These calculated values have been blurred a little, so none is exact.

What does approximate r2SCAN with HSE06 band edges give for the Schottky barrier to the valence band of a film of crystalline Nb₃VN₄ on a-HfO₂, interfacial oxygen 4.5 nm⁻² (remark: a learned potential made the glass; doubtful)? about 3.40 eV.
The predicted E_m in the (0 0 1) plane for Pd migration by the interstitial mechanism in YOF (R-3m, rhombohedral, charge 0), using approximate r2SCAN meta-GGA, is 1.95 eV.
In this work, the upper bound to the energy barrier for migration in three dimensions for diffusion of interstitial Co in orthorhombic YF₃ (net charge 0, unpaired electrons: 1) at the approximate r2SCAN meta-GGA level is 0.7 eV.
Turning to the β-In₀.₅Al₁.₅O₃/β-Ga₁.₂₅Al₀.₇₅O₃ heterojunction (substrate: β-Ga₂O₃(010)) (remark: this method failed a lab check: barrier for holes), the approximate dielectric-dependent hybrid with spin–orbit coupling valence band offset E_v(β-Al₁.₅In₀.₅O₃) − E_v(β-Al₀.₇₅Ga₁.₂₅O₃) amounts to -0.27 eV.
We consider V(As)-mediated Te(As) diffusion in ordered zinc-blende InGaAs₂ (doubly positive) (remark: The guest and the vacancy have formal charges of one sign, so they may repel, and be kept together only by the definition; In r2SCAN, at the highest saddle, a mostly filled level lies 0.22 eV above the host's conduction edge, so with that method's gap the defect may not hold this charge there), for which the approximate r2SCAN meta-GGA upper bound to the energy barrier for migration in three dimensions is 2.32 eV.
Going by approximate r2SCAN meta-GGA, the segregation energy relative to bulk silicon for the Br interstitial at the interface between Si₀.₇₅Ge₀.₂₅ and the Si(110) substrate (areal density 1.19 × 10¹⁴ cm⁻²) (remark: another sort of site lies lower; the alloy is an ordered stand-in) should be -0.09 eV.
The approximate HSE06 hybrid DFT prediction for the pair binding energy for neutral defects (positive means attraction) of the Y(Hf)–Sc(Hf) center in HfZrO₄ (Pc, #7, ordered alloy) is about 0.29 eV.
What does approximate PBE0 give for the (2+/0) transition level above the valence band of the Hᵢ–Si(Y) center in cubic Y₂O₃ (Ia3̄, #206)? 3.8 eV.
The approximate HSE06 hybrid DFT metastable (+/0) donor level below the conduction band for C on O's site next to Y on Zr's site in HfZrO4 (Pc, an ordered alloy) is about 2.51 eV.
For the N(O)–F(O) center in cubic Y₂O₃ (Ia3̄, #206), approximate HSE06 hybrid DFT gives the metastable (−/2−) double acceptor level below the conduction band as about 0.4 eV.
In this work, the metastable (+/0) donor level below the conduction band for the Ga(As)–Cu(Ga) center in zinc-blende GaAs (remark: Cu_Ga–Ga_As can rearrange into a lower defect) at the approximate HSE06 hybrid DFT level is 0.80 eV.
With exchange and correlation described by approximate HSE06 hybrid DFT, the metastable (+/0) donor level below the conduction band for Mg on Hf's site next to a vacancy of O in HfZrO4 (Pc, an ordered alloy) is about 4.52 eV.
Here the change in the band discontinuities ΔE_v and ΔE_c (In₀.₅Ga₀.₅As minus InP) for boron sitting on gallium or indium sites where the In₀.₅Ga₀.₅As layer meets the underlying InP(001) (areal density 0.72 × 10¹⁴ cm⁻²) is given by approximate r2SCAN meta-GGA as 0.01 eV.
Next is V(Rh)-mediated Ta(Rh) diffusion in fcc Rh, where approximate r2SCAN meta-GGA puts the solute-vacancy binding energy (positive = attractive) at -0.01 eV.
We consider Cd solute in hcp Co at 400 K, for which the approximate r2SCAN meta-GGA strongest segregation energy is about -0.6 eV.
The short answer is that the approximate r2SCAN meta-GGA interface segregation energy with respect to a bulk-like site in In₀.₅Al₀.₅P for an interstitial fluorine atom at the interface of In₀.₅Al₀.₅P grown on (001)-oriented In₀.₅Ga₀.₅P (areal density 0.78 × 10¹⁴ cm⁻²) is about -0.09 eV.
